ML estimates for real and hypothetical materials (not simulated directly):

With ML-r2SCAN, we obtain for Pd4CuSn [C2/m] an imaginary relative permittivity (2nk) at 633 nm of 14.5.
Calculations on AgZrB₂ [P4/mmm] with ML-r2SCAN yield an imaginary relative permittivity (2nk) at 633 nm of 14.9.
Calculations on IrRhSr₆Ba₂ [Fm3̄m] with ML-r2SCAN yield an imaginary relative permittivity (2nk) at 633 nm of 10.9.
With ML-r2SCAN, we obtain for Mg₂Sc₇ [P3̄1m] an imaginary relative permittivity (2nk) at 633 nm of 15.4.
With ML-r2SCAN, we obtain for Ca₆Cu₄Sr [P6̄m2] an imaginary relative permittivity (2nk) at 633 nm of 5.7.
Calculations on La2Rh3IrSi4 [P-4m2] with ML-r2SCAN yield an imaginary relative permittivity (2nk) at 633 nm of 14.7.
With ML-r2SCAN, we obtain for Ti₆C₄Sb [Cmcm] an imaginary relative permittivity (2nk) at 633 nm of 17.1.
Calculations on Mg2Au3Zn2 [Cmmm] with ML-r2SCAN yield an imaginary relative permittivity (2nk) at 633 nm of 16.5.
With ML-r2SCAN, we obtain for La3Mg4Nb2Ga4Ge [P-3m1] an imaginary relative permittivity (2nk) at 633 nm of 21.3.
With ML-r2SCAN, we obtain for Hf2BeGa3 [P63/mmc] an imaginary relative permittivity (2nk) at 633 nm of 22.4.
Calculations on RuCr₆Se₂ [P6̄2m] with ML-r2SCAN yield an imaginary relative permittivity (2nk) at 633 nm of 21.7.
With ML-r2SCAN, we obtain for GaCuCa₂ [Amm2] an imaginary relative permittivity (2nk) at 633 nm of 10.1.
Calculations on Ba₂Nb [P4̄3m] with ML-r2SCAN yield an imaginary relative permittivity (2nk) at 633 nm of 14.4.
Calculations on La₄Y₂Ge₃PtRh₆ [I4̄3m] with ML-r2SCAN yield an imaginary relative permittivity (2nk) at 633 nm of 19.0.
With ML-r2SCAN, we obtain for Bi2In8Sn [P4/mmm] an imaginary relative permittivity (2nk) at 633 nm of 23.1.
With ML-r2SCAN, we obtain for PtV3Ag [C2/c] an imaginary relative permittivity (2nk) at 633 nm of 29.9.